Surrogate-model predictions

HfN(100)/BaHCl(001) stack by ML-r2SCAN+rVV10 (remark: this method failed a lab check: work of separation) => work of separation 0.7 J/m^2
Sc5Ge3(10-10)/Na2S(110) stack by ML-r2SCAN+rVV10 (remark: this method failed a lab check: work of separation) => work of separation 1.2 J/m^2
In(110)/SnO2(100) stack by ML-r2SCAN+rVV10 (remark: this method failed a lab check: work of separation) => work of separation 1 J/m^2
Y2C(0001)/TaB(001) stack by ML-r2SCAN+rVV10 => work of separation 2.7 J/m^2
PtTe(0001)/Ir(110) stack by ML-r2SCAN+rVV10 => work of separation 2.4 J/m^2
CuSe2(101)/LiF(100) stack by ML-r2SCAN+rVV10 (remark: this method failed a lab check: work of separation) => work of separation 0.2 J/m^2
R-3c Ti2O3(0001) on Fd-3m Ge(111) by ML-r2SCAN+rVV10 (remark: this method failed a lab check: work of separation) => work of separation 1.3 J/m^2
Im-3m W(110) on Fm-3m BaO(100) by ML-r2SCAN+rVV10 (remark: this method failed a lab check: work of separation) => work of separation 1.2 J/m^2